ML-DFT-r2SCAN predicts that BaRaAl4H16 [P21] has a hole mass of 2.44 m_e.